CaGeO₃ (P1̄), Ir atom occupying a Ge lattice site by ML-HSE06 hybrid DFT (remark: further charges may be stable) => (0/1−) CTL above the VBM 3.74 eV
ruthenium silicide RuSi (P2₁3), Ti atom occupying a Si lattice site by ML-r2SCAN with HSE06 band edges (remark: further charges may be stable) => (0/1−) CTL above the VBM 0.57 eV
Bi₃GaBa₂K₆O₇ (P6₃), N atom occupying an O lattice site by ML-HSE06 hybrid DFT (remark: further charges may be stable) => (0/1−) CTL above the VBM 0.91 eV
Sr2SiO4 (P21/c), Li on Sr's site by ML-HSE06 hybrid DFT (remark: further charges may be stable) => (0/1−) CTL above the VBM 0.80 eV